{"formula": "Y3Mg3Zn4Ir14", "sg": "Pmma", "xc": "ML-r2SCAN", "lowest principal unscreened plasma frequency [eV]": 1.83}
{"formula": "Ta4WZr3", "sg": "P4/mmm", "xc": "ML-r2SCAN", "lowest principal unscreened plasma frequency [eV]": 4.42}
{"formula": "SrCu2Ge5", "sg": "Immm", "xc": "ML-r2SCAN", "lowest principal unscreened plasma frequency [eV]": 4.11}
{"formula": "Ca2ZrSr", "sg": "P4/mmm", "xc": "ML-r2SCAN", "lowest principal unscreened plasma frequency [eV]": 1.76}
{"formula": "Sc6SiTe3S2", "sg": "C2/m", "xc": "ML-r2SCAN", "lowest principal unscreened plasma frequency [eV]": 2.11}
{"formula": "YPd7S2", "sg": "I4/mmm", "xc": "ML-r2SCAN", "lowest principal unscreened plasma frequency [eV]": 2.84}
{"formula": "Pd8AsTe2", "sg": "C2/m", "xc": "ML-r2SCAN", "lowest principal unscreened plasma frequency [eV]": 2.92}
{"formula": "HfOSn", "sg": "P63/mmc", "xc": "ML-r2SCAN", "lowest principal unscreened plasma frequency [eV]": 2.70}
{"formula": "Ca2Mg2ZnSi4Pd", "sg": "Pm", "xc": "ML-r2SCAN", "lowest principal unscreened plasma frequency [eV]": 1.85}
{"formula": "Ca4Rh3Ge", "sg": "Pmmm", "xc": "ML-r2SCAN", "lowest principal unscreened plasma frequency [eV]": 3.13}
{"formula": "Ti2GeGa", "sg": "P63/mmc", "xc": "ML-r2SCAN", "lowest principal unscreened plasma frequency [eV]": 3.09}
{"formula": "Ca3RhAl3Mg2", "sg": "P-62m", "xc": "ML-r2SCAN", "lowest principal unscreened plasma frequency [eV]": 3.65}
{"formula": "La2Co4RhSi3", "sg": "P-4m2", "xc": "ML-r2SCAN", "lowest principal unscreened plasma frequency [eV]": 1.78}
{"formula": "Y3RuIn5", "sg": "P-62m", "xc": "ML-r2SCAN", "lowest principal unscreened plasma frequency [eV]": 2.84}
{"formula": "La2GeSe", "sg": "I41/amd", "xc": "ML-r2SCAN+rVV10", "lowest principal unscreened plasma frequency [eV]": 1.27}
{"formula": "Ti3TaMn4", "sg": "Pmmm", "xc": "ML-r2SCAN", "lowest principal unscreened plasma frequency [eV]": 4.52}
{"formula": "Ba5Ga4Zn", "sg": "P4/mmm", "xc": "ML-r2SCAN", "lowest principal unscreened plasma frequency [eV]": 3.32}
{"formula": "Hf2Mn3Ga2Ag2Mo3", "sg": "P2/m", "xc": "ML-r2SCAN", "lowest principal unscreened plasma frequency [eV]": 1.82}
{"formula": "TiMoSi", "sg": "P4/nmm", "xc": "ML-r2SCAN", "lowest principal unscreened plasma frequency [eV]": 3.22}
{"formula": "LaFe4Al", "sg": "Cmmm", "xc": "ML-r2SCAN", "lowest principal unscreened plasma frequency [eV]": 2.75}
{"formula": "HfTi2B6", "sg": "P6/mmm", "xc": "ML-r2SCAN", "lowest principal unscreened plasma frequency [eV]": 3.88}
{"formula": "Sc2RhGe3", "sg": "Pmm2", "xc": "ML-r2SCAN", "lowest principal unscreened plasma frequency [eV]": 2.95}
{"formula": "Zr4GaBiTePt3", "sg": "P-4m2", "xc": "ML-r2SCAN", "lowest principal unscreened plasma frequency [eV]": 1.22}
{"formula": "Nb4NiSb", "sg": "I422", "xc": "ML-r2SCAN", "lowest principal unscreened plasma frequency [eV]": 2.37}